Estimated by a model fitted to DFT

| Formula | Method | Remark | Work of separation W_sep [J m⁻²] |
|---|---|---|---|
| orthorhombic BaI2(001) with a hexagonal Ru7B3(10-10) overlayer | estimated r²SCAN+rVV10 | this method failed a lab check: work of separation | 1.13 |
| cubic TiCoSb(110) with a cubic Th3P4(110) overlayer | estimated r²SCAN+rVV10 | - | 2.4 |